Approximate values from a learned model:

Task: estimate the ML-DFT-r2SCAN result for Bi<sub>2</sub>Ba<sub>3</sub> [R-3c, no. 167] (calculated at 300 K).
Answer: κ<sub>lat</sub> without phonon-isotope scattering 0.84 W/m-K

Task: estimate the ML-r2SCAN and r2SCAN+rVV10 result for CsSiTe<sub>2</sub> [C2/m, no. 12].
Answer: optical permittivity ε<sub>opt</sub> 5.00

Q: What does ML-r2SCAN+rVV10 give for Mg<sub>3</sub>N<sub>6</sub>Te<sub>2</sub> [C2/m, no. 12]?
A: The average electron effective mass is 0.55 m_e.

Task: estimate the ML-DFT-r2SCAN result for Rb<sub>4</sub>Si<sub>5</sub>O<sub>12</sub> [P6<sub>3</sub>, no. 173].
Answer: predicted VBM–CBM gap 5.03 eV

Q: What does ML-DFT-r2SCAN give for Pt<sub>2</sub>Nb<sub>2</sub>Mg [P4/mbm, no. 127]?
A: The predicted VBM–CBM gap is 0.00 eV.

Q: What does ML-r2SCAN+U give for CoLa<sub>2</sub>SrO<sub>6</sub> [P2<sub>1</sub>/c, no. 14]?
A: The E<sub>f</sub> is -2.81 eV atom⁻¹.

Q: What does ML-DFT-r2SCAN give for amorphous Y74Hf16Fe10 oxide (remark: a learned potential made the glass)?
A: The zero-frequency dielectric constant is 19.1.

Task: estimate the ML-DFT-r2SCAN result for a (130) slab of CoBa<sub>5</sub>Se<sub>4</sub> [I4/m, no. 87].
Answer: E<sub>surf</sub> 0.35 J/m²

Task: estimate the ML-DFT-r2SCAN result for Rb<sub>2</sub>K<sub>4</sub>O<sub>3</sub> [Cm, no. 8].
Answer: E<sub>f</sub> -1.09 eV atom⁻¹

Task: estimate the ML-r2SCAN+rVV10 result for non-crystalline Hf<sub>22.1</sub>Ga<sub>7.1</sub>Al<sub>6.4</sub>O<sub>64.4</sub> (remark: a learned potential made the glass).
Answer: density ρ 7.84 g cm⁻³

Q: What does ML-DFT-r2SCAN give for AlInMg<sub>2</sub>S<sub>4</sub> [I-42m, no. 121]?
A: The ε<sub>s</sub> is 17.0.

Q: What does ML-r2SCAN+rVV10 give for the (-111) surface of K3Rb2Na6AcBi2Se10 [P-1]?
A: The E<sub>vac</sub> − E<sub>VBM</sub> is 4.17 eV.

Q: What does ML-DFT-r2SCAN give for non-crystalline Si<sub>20.5</sub>B<sub>12.2</sub>Al<sub>3.2</sub>O<sub>64.1</sub> (remark: a learned potential made the glass)?
A: The zero-frequency dielectric constant is 3.82.

Q: What does ML-r2SCAN+U+rVV10 give for Mn<sub>2</sub>Li<sub>2</sub>OF<sub>6</sub> [P-1, no. 2]?
A: The average electron effective mass is 5.2 m_e.

Q: What does ML-r2SCAN+D4 give for the (01-15) surface of Pu2SbTe2 [R-3m]?
A: The work function Φ is 4.24 eV.

Task: estimate the ML-DFT-r2SCAN result for W<sub>2</sub>TeS<sub>2</sub> [P2<sub>1</sub>/m, no. 11].
Answer: predicted VBM–CBM gap 0.00 eV

Q: What does ML-r2SCAN+rVV10 give for a neutral Se vacancy in Ir<sub>3</sub>RhSb<sub>4</sub>Se<sub>4</sub> [R3, no. 146] (Se-rich growth conditions)?
A: The E<sub>f</sub> is 3.72 eV.

Q: What does ML-r2SCAN+U give for CoTi<sub>3</sub>Sn<sub>2</sub>P<sub>6</sub>O<sub>24</sub> [P1, no. 1]?
A: The hole effective mass is 23.0 m_e.

Task: estimate the ML-DFT-r2SCAN result for Hf solute in Co at 450 K.
Answer: GB segregation free energy -0.78 eV

Q: What does ML-DFT-r2SCAN give for a (013) slab of V<sub>2</sub>Ta [Immm, no. 71]?
A: The work function Φ is 4.05 eV.

Q: What does ML-DFT-r2SCAN give for a BaMg gate on amorphous Al<sub>2</sub>O<sub>3</sub> (remark: a learned potential made the glass; this method failed a lab check)?
A: The effective gate work function φ<sub>m</sub>,eff is 3.26 eV.

Task: estimate the ML-DFT-r2SCAN result for CoKB<sub>3</sub>O<sub>6</sub> [C222<sub>1</sub>, no. 20].
Answer: average electron effective mass 18.6 m_e

Task: estimate the ML-r2SCAN with HSE06 band edges result for Si(110) with a ScIn<sub>3</sub> overlayer, with segregated C (remark: this method failed a lab check).
Answer: Schottky barrier Φ<sub>n</sub> 0.40 eV

Task: estimate the ML-DFT-r2SCAN result for a (001) slab of Cu<sub>3</sub>GeO<sub>5</sub> [P2/c, no. 13].
Answer: E<sub>vac</sub> − E<sub>VBM</sub> 6.11 eV